Neural-network predictions for known or invented materials (not simulated directly)

## orthorhombic C$_{3}$H$_{9}$O$_{3}$NS (P2$_{1}$2$_{1}$2$_{1}$)
ML-r²SCAN+U results
transverse sound speed: 2.36 km/s

## tetragonal GdY$_{12}$MgNi$_{9}$ (P4/m)
ML-r²SCAN results
transverse sound speed: 2.17 km/s

## hexagonal La$_{3}$NiPt$_{2}$In$_{3}$ (P-62m)
ML-r²SCAN results
transverse sound speed: 1.78 km/s

## tetragonal ThZrGe (I4/mmm)
ML-r²SCAN results
transverse sound speed: 2.31 km/s

## tetragonal Hf$_{2}$CoC$_{2}$ (I4/mmm)
ML-r²SCAN results
transverse sound speed: 3.51 km/s

## tetragonal Mg$_{2}$InSn$_{9}$ (P4/mmm)
ML-r²SCAN results
transverse sound speed: 1.053 km/s

## orthorhombic Sc$_{6}$InCo$_{5}$ (Immm)
ML-r²SCAN results
transverse sound speed: 3.25 km/s

## hexagonal CsNa$_{2}$ (P6$_{3}$/mmc)
ML-r²SCAN results
transverse sound speed: 1.27 km/s